compound, space group, functional, result
orthorhombic RhGaRbF6, Imma, ML-r2SCAN meta-GGA, r2SCAN E_g w/o SOC 1.12 eV
C14H13AgF6N5P, P-1, ML-r2SCAN+rVV10, electron effective mass m_n* (density of states) 5.7 mₑ
orthorhombic Sn5Co4, Fmmm, ML-r2SCAN meta-GGA, "lowest energy among non-FM spin configurations, referenced to FM -8 meV per magnetic atom"
Tb5SiSe5, C2/m, ML-r2SCAN+rVV10, density of states at the Fermi level with spin-orbit coupling 0.199 per eV per atom
monoclinic GaY2B4O10, P21/c, ML-r2SCAN shifted to the HSE06 gap, Δn(589 nm) 0.050
LaF3, Pm-3m, ML-r2SCAN meta-GGA, density ρ 4.12 g cm⁻³
Cs2Ta3, I4/mmm, ML-r2SCAN meta-GGA, density ρ 7.18 g cm⁻³
orthorhombic Ir2Ba3O, Pbam, ML-r2SCAN+rVV10 and r2SCAN, electron polaron binding energy E_p 30 meV
tetragonal TaTiGaO6, P42nm, ML-r2SCAN meta-GGA, basal-plane hole effective mass 1.82 mₑ
tetragonal In4GeSe4, P-421c, ML-r2SCAN meta-GGA, r2SCAN E_g w/o SOC 0.88 eV
tetragonal CrSnMg2N4, I-42m, ML-r2SCAN meta-GGA, maximum thickness-shear-mode (TSM) coupling coefficient k² 3.4 %
monoclinic Co4CuPt2, C2/m, ML-r2SCAN meta-GGA, density of states at the Fermi level with spin-orbit coupling 0.68 per eV per atom